Q: What does ML-r2SCAN on a learned potential's paths give for vacancy-mediated O self-diffusion in TiO₂ (P4₂/nmc) (ion charge: -2, path: the easiest)?
A: The diffusion energy barrier is 0.59 eV.